Q: What does ML-DFT (r2SCAN) give for Y2Rh3Ga2 [Pmma]?
A: The product of resistivity and electron mean free path along the least favourable axis is 32 ×10⁻¹⁶ Ω m².

Q: What does ML-r2SCAN+SOC give for orthorhombic Pb<sub>3</sub>O<sub>5</sub> [#64]?
A: The r²SCAN bandgap including SOC is 1.2 eV.